Estimates, from a fitted model

Table. ML-estimated thermal conductivity [W/(cm K)].
YAgS2, 0.0117
HfO4C, 0.087
K0.25Na0.75PrSe2, 0.0170
Ag3As15Pt2S28, 0.0128
BeAs (Pbca), 0.122
MnEu2Cl6, 0.0121
AgGa2LiS4, 0.0186
Mg3In2Si3O12, 0.0417